Machine-learning estimates, not calculations

Within ML-predicted r2SCAN+rVV10, a FeCo(110)/HfS$_{2}$(0001) junction (remark: this method failed a lab check: work of separation) is found to have a work of separation of 1.32 J/m².

Within ML-predicted r2SCAN+rVV10, LiCl(001) with a Sn(100) overlayer (remark: this method failed a lab check: a work of adhesion's change between two substrates) is found to have a work of separation of 0.28 J/m².

a LaRh$_{2}$(100)/LiBr(100) junction was studied in ML-predicted r2SCAN+rVV10 (remark: this method failed a lab check: work of separation), where its work of separation equals 0.67 J/m².

an YPt$_{3}$(100)/InSb(100) junction was studied in ML-predicted r2SCAN+rVV10 (remark: this method failed a lab check: work of separation), where its work of separation equals 2.64 J/m².

a CoSi$_{2}$(110)/Ba$_{3}$SnO(100) junction was studied in ML-predicted r2SCAN+rVV10, where its work of separation equals 2 J/m².

a Ca(111)/AlAs(111)B junction was studied in ML-predicted r2SCAN+rVV10 (remark: this method failed a lab check: work of separation), where its work of separation equals 1.98 J/m².

a ZnO(10-10)/AgTcO$_{4}$(001) junction was studied in ML-predicted r2SCAN+rVV10, where its work of separation equals 0.72 J/m².

a PrCd(100)/YPt$_{2}$(111) junction was studied in ML-predicted r2SCAN+rVV10, where its work of separation equals 3.16 J/m².

a Ca(111)/NiSi(001) junction was studied in ML-predicted r2SCAN+rVV10, where its work of separation equals 2.36 J/m².

Within ML-predicted r2SCAN+rVV10, a HgIn(01-12)/TiAl$_{3}$(101) junction is found to have a work of separation of 2.07 J/m².

Cu$_{2}$O(111) with a Mg(0001) overlayer was studied in ML-predicted r2SCAN+rVV10 (remark: this method failed a lab check: a work of adhesion's change between two substrates), where its work of separation equals 2.34 J/m².

Within ML-predicted r2SCAN+rVV10, a Zr(0001)/Cu$_{2}$GeTe$_{3}$(101) junction is found to have a work of separation of 2.57 J/m².

Within ML-predicted r2SCAN+rVV10, a PtGe(001)/BAsO$_{4}$(100) junction (remark: this method failed a lab check: work of separation) is found to have a work of separation of 0.51 J/m².

Within ML-predicted r2SCAN+rVV10, CoSi$_{2}$(110) with an Ir(111) overlayer (remark: this method has passed no lab check, and failed one on pairs that react) is found to have a work of separation of 4.49 J/m².

a Li(110)/ScAl$_{3}$(110) junction was studied in ML-predicted r2SCAN+rVV10, where its work of separation equals 1.66 J/m².

a GeSe(001)/Na$_{3}$OCl(110) junction was studied in ML-predicted r2SCAN+rVV10, where its work of separation equals 0.72 J/m².

Within ML-predicted r2SCAN+rVV10, a Cu$_{2}$MgSiS$_{4}$(010)/LiO(10-10) junction is found to have a work of separation of 0.25 J/m².

Within ML-predicted r2SCAN+rVV10, Fm-3m VH2(110) on P-3m1 MgI2(0001) (remark: this method failed a lab check: work of separation) is found to have a work of separation of 0.32 J/m².

AgMg(110) on SrMoO4(001) (scheelite structure) was studied in ML-predicted r2SCAN+rVV10 (remark: this method failed a lab check: a work of adhesion's change between two substrates), where its work of separation equals 0.69 J/m².

R3m NiS(11-20) on P-3m1 TiS2(0001) was studied in ML-predicted r2SCAN+rVV10 (remark: this method failed a lab check: work of separation), where its work of separation equals 0.37 J/m².

Within ML-predicted r2SCAN+rVV10, a HfS$_{3}$(001)/CaMg$_{2}$As$_{2}$(0001) junction is found to have a work of separation of 0.54 J/m².

Within ML-predicted r2SCAN+rVV10, a TiW(100) [bcc (100)]/MgSb$_{2}$O$_{6}$(100) junction (remark: this method failed a lab check: work of separation) is found to have a work of separation of 4.15 J/m².

an YNiSb(110)/Ba$_{2}$ZnN$_{2}$(110) junction was studied in ML-predicted r2SCAN+rVV10, where its work of separation equals 1.3 J/m².

a Hf(10-11)/K$_{2}$SiF$_{6}$(111) junction was studied in ML-predicted r2SCAN+rVV10 (remark: this method failed a lab check: work of separation), where its work of separation equals 0.44 J/m².